Machine-learning estimates, not calculations

{"formula": "silicon", "case": "Re at a site normally held by Si with the Ga_Si substitutional defect as its nearest neighbour", "xc": "surrogate HSE06", "binding energy (positive if they attract) (Fermi level at mid-gap) [eV]": 1.28}
{"formula": "monoclinic ZrO2", "sg": "P21/c", "case": "Fe_i-Zr_i pair", "xc": "surrogate HSE06", "binding energy for all-neutral constituents [eV]": 0.78}
{"formula": "diamond", "case": "H interstitial paired with Fe at an interstitial site at nearest-neighbour distance", "xc": "ML-estimated HSE06", "binding energy (positive if they attract) (between neutral defects) [eV]": 2.69}
{"formula": "bulk 2H-WS2", "case": "nearest-neighbor pair of a K atom at an interstitial site and Cu at a W site", "xc": "ML-estimated HSE06", "neutral binding energy [eV]": 2.03}
{"formula": "hexagonal La2O3", "case": "single F atom replacing O adjacent to the Ca-on-La substitution", "xc": "ML-estimated HSE06", "binding energy (attraction positive) for Ca_La(-1) + F_O(+1) → Ca_La–F_O(0) [eV]": 0.29}
{"formula": "wurtzite ZnO", "case": "extra, interstitial carbon atom next to a lithium interstitial", "xc": "surrogate HSE06", "energy gain upon C_i(0) + Li_i(+1) → C_i–Li_i(+1) [eV]": 0.42}
{"formula": "zinc-blende ZnS", "case": "Ga on the Zn site next to Zr at a Zn site", "xc": "estimated HSE06", "binding energy for Ga_Zn(+1) + Zr_Zn(0) → Ga_Zn–Zr_Zn(+1) [eV]": 0.23}
{"formula": "C-type Sc2O3", "case": "Cr_i defect directly beside Lu on the Sc sublattice", "xc": "estimated HSE06", "defect-pair binding energy for Lu_Sc(0) + Cr_i(+3) → Lu_Sc–Cr_i(+3) [eV]": 0.03}
{"formula": "wurtzite GaN", "sg": "P63mc", "case": "Se on N's site next to interstitial vanadium (V, which isn't a vacancy)", "xc": "estimated hybrid DFT (HSE06)", "binding energy (positive if they attract) (Fermi level at the conduction band's bottom) [eV]": 0.23}
{"formula": "zinc-blende GaAs", "sg": "F-43m", "case": "N_As-Zr_Ga complex", "xc": "ML-estimated HSE06", "binding energy (positive if they attract) (N_As(0) + Zr_Ga(+1) + 2 e⁻ → N_As–Zr_Ga(-1)) [eV]": 0.57}
{"formula": "Hf0.5Zr0.5O2 in hafnia's polar orthorhombic form, with Hf and Zr in alternate (001) planes", "case": "nearest-neighbor pair of P in place of one Zr atom and F substituting for O", "xc": "ML-HSE06", "reaction energy gain for F_O(-1) + P_Zr(-3) → F_O–P_Zr(-4) [eV]": 1.28}
{"formula": "zinc-blende SiGe", "case": "interstitial Mn atom as a nearest neighbour of a vacancy on the Ge sublattice, an ordered alloy", "xc": "ML-predicted HSE06", "binding energy of the +1 complex [eV]": 2.25}
{"formula": "CuAu-I ordered InGaAs2", "sg": "P-4m2", "case": "complex of boron at an indium site and bromine replacing an arsenic atom, an ordered alloy", "xc": "surrogate HSE06", "binding energy (positive if they attract) (B_In(0) + Br_As(+2) → B_In–Br_As(+2)) [eV]": 0.04}
{"formula": "bixbyite In2O3", "case": "Ca on the In site paired with Y replacing an In atom", "xc": "surrogate HSE06", "pair binding energy at total charge +1 [eV]": 0.17}
{"formula": "rutile TiO2", "sg": "P42/mnm", "case": "Nb_Ti substitution next to a Sn atom occupying a Ti site", "xc": "ML-predicted HSE06", "binding energy for E_F pinned at mid-gap [eV]": -0.06}
{"formula": "wurtzite AlN", "case": "Co interstitial next to a single B atom replacing Al", "xc": "estimated HSE06", "pair binding energy at total charge +3 [eV]": 0.82}
{"formula": "beta-Si3N4", "case": "Zn on the Si sublattice and the C_Si substitutional defect on neighbouring sites", "xc": "surrogate HSE06", "binding energy (positive if they attract) (between neutral defects) [eV]": 1.32}
{"formula": "3C-SiC", "case": "Cl on C's site next to Se on Si's site", "xc": "surrogate HSE06", "stabilization energy of the pair in Cl_C(+2) + Se_Si(+1) → Cl_C–Se_Si(+3) [eV]": 0.35}
{"formula": "α-quartz SiO2", "case": "Sc substituting for Si in the first coordination shell of the Se-on-O substitution", "xc": "ML-HSE06", "fixed-charge binding energy (q = 0) [eV]": 2.11}
{"formula": "rutile GeO2", "case": "C on the O site beside an As atom occupying a Ge site", "xc": "ML-estimated HSE06", "binding energy of the pair in charge state +3 [eV]": 0.22}
{"formula": "cubic Y2O3", "sg": "Ia-3", "case": "nearest-neighbour configuration of substitutional La on the Y site and Y at an interstitial site", "xc": "surrogate HSE06", "binding energy when E_F lies at the conduction band's bottom [eV]": 0.47}
{"formula": "monoclinic HfO2", "case": "Al replacing a Hf atom paired with a P_O substitution", "xc": "ML-HSE06", "complex binding energy, Al_Hf(-1) + P_O(-1) → Al_Hf–P_O(-2) [eV]": 0.59}
{"formula": "β-Ga2O3", "sg": "C2/m", "case": "C_O-N_O pair", "xc": "ML-predicted HSE06", "charge-neutral pair binding energy [eV]": 1.56}
{"formula": "zinc-blende CdTe", "case": "missing cadmium atom beside an Y_Cd substitution", "xc": "ML-estimated HSE06", "binding energy of the pair in charge state -1 [eV]": 0.68}